| compound | symmetry | system | method | remark | result |
|---|---|---|---|---|---|
| Y2Ti2O5S2 | I4/mmm | - | ML-r2SCAN | - | me* 0.88 m₀ |
| Zr2Cr4Sn5 | Ibam | Cr and Zr on each other's sites, charge: 0 | ML-r2SCAN | - | site-exchange energy for two neighboring atoms 1.01 eV |
| CaF2(110) (Fm-3m) covered by PtSb(10-10) (P63/mmc) | - | - | ML-r2SCAN+rVV10 with HSE06 band edges | this method failed a lab check | n-type Schottky barrier height 4.85 eV |
| Ge-Te-Se glass (28 at.% Te and 13 at.% Se, balance Ge) | - | - | ML-r2SCAN with HSE06's shift | a learned potential made the glass; this method failed a lab check | predicted Tauc optical gap 0.39 eV |
| SnCdAg2O4(11-2) surface | No. 12 | - | ML-r2SCAN | - | ionization energy 5.50 eV |
| Ru6Nb5Zr | No. 10 | - | ML-r2SCAN | - | bulk modulus B0 236 GPa |
| AcSiMoO6 | No. 149 | - | ML-r2SCAN+U | - | predicted electronic band gap 1.60 eV |
| MoInMgO4 | No. 42 | - | ML-HSE06 | - | optical dielectric constant 4.49 |
| ZnCa4S5(130) surface | No. 79 | - | ML-r2SCAN+rVV10 | - | ionization energy 5.10 eV |
| Ce4TeS2(0001) surface | No. 166 | - | ML-r2SCAN | - | specific surface energy 0.87 J m⁻² |
| TiSn4Ge3S12 | R-3 | - | ML-r2SCAN | - | electronic dielectric permittivity εel (r2SCAN meta-GGA) 9.2 |
| Pd5Ni4(301) surface | No. 139 | - | ML-RPBE | - | ΔE_OH* (RPBE) 0.09 eV |
| S-As-Si glass (16 at.% As and 12 at.% Si, balance S) | - | - | ML-r2SCAN+D3 | a learned potential made the glass | formation energy per atom -0.22 eV atom⁻¹ |
| I4/mmm In(001) on Cmc21 Ag2GeS3(110) | - | - | ML-r2SCAN+rVV10 with HSE06 band edges | this method failed a lab check | n-type Schottky barrier height 0.57 eV |
| CaRaSiO4(201) surface | No. 62 | from the bulk band edges | ML-HSE06 | - | ionization energy 6.19 eV |
| InAs1−xPx (x = 0.625)/Al0.3125Ga0.6875As0.25P0.75 heterostructure, pseudomorphic on GaP(001) | - | - | ML-HSE06 + spin-orbit coupling | this method failed a lab check | CBM of the second layer relative to the first layer 0.55 eV |
| Ir2BaP2(105) surface | No. 139 | - | ML-r2SCAN | - | work function Φ 2.97 eV |
| InTaO4(−111)–Cu3Au(111) interface | - | - | ML-r2SCAN+rVV10 with HSE06 band edges | - | n-type Schottky barrier height 2.16 eV |
| NaH4F5 | No. 88 | - | ML-r2SCAN | without LO-TO splitting | maximum zone-center phonon frequency (no LO-TO splitting) 2852 cm⁻¹ |
| NbKSi2S7(100) surface | No. 100 | - | ML-r2SCAN | - | ionization energy 5.63 eV |
| MgTlCu2AsF13 | I4/mmm | - | ML-r2SCAN+U+rVV10 | - | formation energy per atom -2.27 eV atom⁻¹ |
| V3Nb/amorphous SiO2 interface | - | - | ML-r2SCAN | a learned potential made the glass | unrelaxed W_sep 2.51 J m⁻² |
| YGeVO4 | No. 62 | - | ML-r2SCAN+U | - | bulk modulus B0 122 GPa |
| BaSi6ON8 | No. 44 | Mg_Si, in the growth that favours it most | ML-r2SCAN with HSE06 band edges | further charges may be stable | defect formation enthalpy with the Fermi energy at midgap 1.94 eV |